| formula | symmetry | case | method | remark | result |
|---|---|---|---|---|---|
| Zr30GaPo3As34 | P42/mnm | Po migration by the interstitial mechanism, path: the easiest | ML-r2SCAN+rVV10 on a learned potential's paths | - | diffusion energy barrier 0.66 eV |
| La2Hf2O7(110)/Cs2O(0001) interface | - | - | ML-r2SCAN+rVV10 with HSE06 band edges | - | VBO (La2Hf2O7 − Cs2O) -3.29 eV |
| amorphous Ca67Ta33 oxide | - | - | ML-r2SCAN+rVV10 | a learned potential made the glass | energy of formation -3.21 eV/atom |
| Bi3Al5O12 | Ia-3d | tin on the bismuth site (Sn(Bi)) | ML-r2SCAN with HSE06 band edges | further charges may be stable | (-1/0) thermodynamic transition level above the valence band edge 2.27 eV |
| Ti3Cu4Si3S7O7 | Pc | - | ML-HSE06 hybrid DFT | - | predicted energy gap 1.60 eV |
| Mo3Ge–In2AsP(001) interface | - | - | ML-r2SCAN with HSE06 band edges | this method failed a lab check | n-type Schottky barrier -0.01 eV |
| amorphous Ga0.35In0.34Si0.19Zn0.12O1.54 | - | - | ML-r2SCAN meta-GGA | a learned potential made the glass | static dielectric constant ε0 11.4 |
| ScNi on InP(110) | - | - | ML-r2SCAN meta-GGA | - | energy per unit interface area -1.11 J/m² |
| MgGeB2O6 | C2/c | - | ML-r2SCAN meta-GGA | - | predicted energy gap 4.77 eV |
| Y3MnAgPtAu2 | P4mm | - | ML-r2SCAN meta-GGA | - | predicted energy gap 0.00 eV |
| Sr2FeCo6O11 | P21/c | - | ML-r2SCAN meta-GGA | - | shear elastic modulus 59 GPa |
| ordered Ge0.1Si0.9Th | P3m1 | - | ML-HSE06 hybrid DFT | - | enthalpy of formation -0.75 eV/atom |
| Hf2SnO6 | P42/mnm | - | ML-HSE06 hybrid DFT | - | enthalpy of formation -2.96 eV/atom |
| Bi2MnTiO6(21-31) slab | R3 | - | ML-r2SCAN meta-GGA | - | surface energy σ 0.78 J/m² |
| Sc3FeC4–Si(111) interface | - | - | ML-r2SCAN with HSE06 band edges | this method failed a lab check | n-type Schottky barrier 0.35 eV |
| LaPt2–β-Ga2O3(100) interface | - | - | ML-r2SCAN meta-GGA | - | energy per unit interface area -1.48 J/m² |
| C12H17PS3 | P21 | - | ML-r2SCAN+rVV10 | - | predicted energy gap 3.16 eV |
| Mg2InGe3 | Cm | - | ML-r2SCAN meta-GGA | - | K0 54 GPa |
| BaO | Fm-3m | hydrogen at an interstitial site (H(i)) | an ML model of the study of a defect (r2SCAN, against HSE06's band edges, with one trapped carrier's self-interaction removed) | further charges may be stable | defect formation energy at mid-gap under the most favorable growth conditions 0.42 eV |
| Co2Ge3O8 | C2/m | - | ML-r2SCAN meta-GGA | - | K0 171 GPa |
| BiSc2O5 | Immm | - | ML-r2SCAN meta-GGA | - | shear elastic modulus 65 GPa |
| LaAlCuGePt2 | R-3m | - | ML-r2SCAN meta-GGA | - | plasma energy 4.95 eV |
| TiSi2(010) [Fddd] with a Nd2O2S(01-11) overlayer, coincidence cell 2 | - | - | ML-r2SCAN+rVV10 | this method failed a lab check | W_sep 1.19 J/m² |
| monolayer Bi2Se3 on PdBi2 | - | - | ML-r2SCAN+rVV10 | - | rigid work of separation 0.40 J/m² |
| Ca2Rh3Au | R-3m | - | ML-r2SCAN meta-GGA | - | plasma energy 3.73 eV |
| CoTeO4 | P1 | (-221) surface, from the bulk band edges | ML-r2SCAN+U | - | ionization potential (IP) 7.21 eV |
| YMg3Al2 | P6/mmm | - | ML-r2SCAN meta-GGA | - | plasma energy 4.50 eV |
| amorphous Si0.85Al0.08Ta0.07O1.99 | - | - | ML-r2SCAN meta-GGA | a learned potential made the glass | predicted energy gap including band tails 4.32 eV |
| YPb2VO6 | Cmcm | - | ML-r2SCAN meta-GGA | - | K0 74 GPa |
| Li2S(111)/WS2(0001) interface | - | - | ML-r2SCAN+rVV10 with HSE06 band edges | - | VBO (Li2S − WS2) 0.11 eV |
| Bi2Te3 monolayer contacted by TaS2 | - | - | ML-r2SCAN+rVV10 with HSE06 band edges | this method failed a lab check | n-type Schottky barrier 0.51 eV |
| W3P | Fm-3m | - | ML-r2SCAN meta-GGA | without LO-TO splitting | highest Γ-point phonon frequency 319 cm-1 |